Yb4In2Sb2S3 (space group No. 166), neutral vacant S site, in the sulfur-rich limit by ML-DFT (r2SCAN) → defect formation energy 5.14 eV
amorphous 51.5SiO2·22.7Al2O3·18.4CaO·7.4TiO2 by ML-r²SCAN+rVV10 (remark: a learned potential made the glass) → formation energy relative to the pure elements -3.14 eV/atom